Within ML-HSE06, Sc on Y's site in YOF (P21/c) (remark: further charges may be stable) is found to have a charge-state transition level (0/−) referenced to the VBM of 6.0 eV.
the (10-10) hexagonal intermetallic Ni3Ga surface (P63/mmc, No. 194) was studied in an ML model of the study of adsorption in HSE06+D4 (starting from r2SCAN's structures), where its ΔE_ads(OH) at the HSE06-D4 level equals -0.1 eV.
Within ML-HSE06 with spin–orbit coupling, the In0.5Ga0.5P0.9375Sb0.0625–InxAl1−xP (x = 0.75) heterointerface (substrate: GaAs(110)) (remark: this method failed a lab check) is found to have a conduction-band offset (second layer minus the first layer) of 0.1 eV.
HfMo2 on Si(111), with segregated F was studied in ML-r2SCAN with HSE06 band edges (remark: this method failed a lab check), where its Schottky barrier Φn equals 0.3 eV.
amorphous Mg75Lu25 oxide was studied in ML-r2SCAN with HSE06's shift (remark: a learned potential made the glass; this method failed a lab check), where its predicted band gap energy by the Tauc method equals 4.5 eV.
The (10-1) face of monoclinic zinc bismuth fluoride (ZnBiF5) (C2/c, No. 15) (from the bulk band edges) was studied in ML-r2SCAN, where its ionisation energy equals 7.9 eV.
Within ML-r2SCAN+rVV10 with HSE06 band edges, lead(111)/molybdenum diselenide monolayer (remark: this method failed a lab check) is found to have a Schottky barrier Φn of 0.5 eV.
monolayer α-In2Se3 (octahedral In down) on Ti(0001) was studied in ML-r2SCAN+rVV10, where its work of adhesion W_adh for rigid separation equals 6.5 J/m^2.
scandium trialuminide (111)/yttrium orthoaluminate (001) was studied in ML-r2SCAN+rVV10 with HSE06 band edges, where its Schottky barrier Φn equals 3.0 eV.
Within ML-r2SCAN, ruthenium diboride/boron phosphide (110) is found to have an areal energy density of the interface of 2.1 J/m^2.
The (100) face of cubic barium magnesium tungsten oxide (Ba2MgWO6) (Fm-3m, No. 225) (from the bulk band edges) was studied in ML-HSE06, where its ionisation energy equals 4.8 eV.
A neutral Zr vacancy defect (VZr) in monoclinic Zr4NaSiN7 (C2, No. 5) (Zr-rich chemical potentials) was studied in ML-r2SCAN, where its formation energy equals 9.2 eV.